Rough figures, taken from calculations and perturbed at random

- zinc-blende GaP, O on P's site next to a vacancy of P: approximate HSE06 (remark: O_P–v_P(-2) can rearrange into a lower defect; O_P–v_P can rearrange into a lower defect; v_P can rearrange into a lower defect) binding energy (attraction positive) for O_P(-1) + v_P(-1) → O_P–v_P(-2) 0.49 eV
- wurtzite GaN [P63mc], Zn-on-Ga substitution as a nearest neighbour of the Mn_Ga substitutional defect: approximate HSE06 ε(+1/0) referenced to the valence band edge 1.1 eV
- monoclinic HfO2, N_O-F_i pair: approximate HSE06 (remark: N_O–F_i(+3) can rearrange into a lower defect; the host may rearrange around N_O–F_i(+3); N_O–F_i can rearrange into a lower defect; F_i can rearrange into a lower defect) energy released by the reaction N_O(+4) + F_i(-1) → N_O–F_i(+3) 2.63 eV
- 4H-SiC [P63mc], Mg_Si substitutional defect paired with the Mg-on-Si substitution at nearest-neighbour distance: approximate HSE06 (remark: Mg_Si–Mg_Si can rearrange into a lower defect) binding energy of the complex formed via Mg_Si(-1) + Mg_Si(-1) → Mg_Si–Mg_Si(-2) -0.15 eV
- rutile SnO2, F at a site normally held by O with the Ta-on-Sn substitution as its nearest neighbour: approximate HSE06 binding energy with the Fermi level at mid-gap -0.06 eV
- Ga2O3 [C2/m], migration of interstitial Fe, β-phase, charge +2, unpaired electrons: 4: approximate HSE06 migration barrier (along [0 1 0]) 0.33 eV
- fluorite CaF2, 1NN complex of a single H interstitial with the H interstitial: approximate HSE06 CBM-referenced depth of ε(0/-2) 1.34 eV
- alpha-quartz GeO2 [P3121], N on O's site next to N on O's site: approximate HSE06 +1/0 level relative to the VBM 3.17 eV
- bixbyite Y2O3, O vacancy as a nearest neighbour of substitutional Zr on the Y site: approximate HSE06 transition level above valence band (-1/-2) 5.73 eV
- Hf0.5Zr0.5O2 in hafnia's polar orthorhombic form, with Hf and Zr in alternate (001) planes, 1NN complex of the W_Hf substitutional defect with the Sr_Hf substitutional defect: approximate HSE06 fixed-charge binding energy for Sr_Hf(-2) + W_Hf(0) → Sr_Hf–W_Hf(-2) 0.11 eV
- diamond-cubic Ge [Fd-3m], In_Ge-F_i pair: approximate HSE06 complex binding energy, In_Ge(-1) + F_i(+1) → In_Ge–F_i(0) 0.48 eV
- wurtzite AlN, calcium on the aluminum site next to zinc at an aluminum site: approximate HSE06 energy gain upon Ca_Al(-1) + Zn_Al(-1) → Ca_Al–Zn_Al(-2) -0.76 eV
- alpha-Al2O3 [R-3c], C in place of one O atom paired with a vacancy on the O site: approximate HSE06 (remark: C_O–v_O(+5) can rearrange into a lower defect; C_O–v_O(+5) may not be converged; C_O–v_O(+4) may not be converged) transition level above valence band (+5/+4) 0.56 eV
- c-Si, Te in place of one Si atom: approximate HSE06 transition level for +2/+1 relative to the VBM 0.61 eV
- zinc-blende GaAs, Ga_As-Se_As complex: approximate HSE06 complex binding energy for total charge 0 0.18 eV
- zircon-type ZrSiO4, P substituting for Si and N on the O sublattice side by side: approximate HSE06 +1/0 ionization level above the VBM 1.53 eV
- monoclinic ZrO2, substitutional Ta on the Zr site and the C-on-O substitution on neighbouring sites: approximate HSE06 (remark: at or just beyond a band edge in HSE06) CBM-referenced depth of ε(-1/-2) -0.53 eV
- α-quartz SiO2, H atom at an interstitial site beside a H atom at an interstitial site: approximate HSE06 (remark: H_i–H_i(+2) is lower with its parts further apart) transition level for +2/0 relative to the VBM 3.22 eV
- Sc2O3 [Ia-3], interstitial Ag diffusion, bixbyite, charge +1: approximate r2SCAN activation energy for migration (in all three dimensions) 1.03 eV
- C, diffusing Ar interstitials [0], diamond-cubic: approximate HSE06 (remark: At the highest saddle the closed shell isn't the lowest electronic state) migration energy (in all three dimensions) 2.59 eV
- h-BN [P63/mmc], N replacing a B atom: approximate HSE06 thermodynamic +1/0 level above the valence band 2.21 eV
- ZnSe, Mn atom at an interstitial site in charge state +2, zinc-blende, unpaired electrons: 5: approximate HSE06 migration barrier (in all three dimensions) 0.71 eV
- MoS2, diffusing H interstitials carrying total charge -1, bulk 2H: approximate HSE06 migration energy (within the (0 0 1) plane) 0.58 eV
- hexagonal La2O3 [P-3m1], extra O atom between lattice sites paired with the Si-on-La substitution at nearest-neighbour distance: approximate HSE06 transition level below conduction band (+1/-1) 3.65 eV
- 2H-WS2 [P63/mmc], molybdenum atom occupying a tungsten site paired with a missing sulfur atom: approximate HSE06 binding energy when E_F lies at mid-gap -0.17 eV
- HfSiO4, Sn atom at an interstitial site in the +4 charge state, zircon-type: approximate HSE06 migration enthalpy (along [0 0 1]) 1.49 eV
- cubic InP [F-43m], Zn occupying one In site with a vacancy left by a missing P atom as its nearest neighbour: approximate HSE06 equilibrium binding energy at the valence band's top 1.13 eV
- Cu2O [Pn-3m], Cl on O's site next to Mg on Cu's site: approximate HSE06 (remark: Cl_O–Mg_Cu can rearrange into a lower defect) energy released by the reaction Cl_O(+1) + Mg_Cu(+1) → Cl_O–Mg_Cu(+2) -0.05 eV
- zinc-blende SiGe [F-43m], C_Si-V_Si pair, an ordered alloy: approximate HSE06 (remark: C_Si–v_Si(0) can rearrange into a lower defect; C_Si–v_Si can rearrange into a lower defect) E(+1/0) − E_VBM 0.23 eV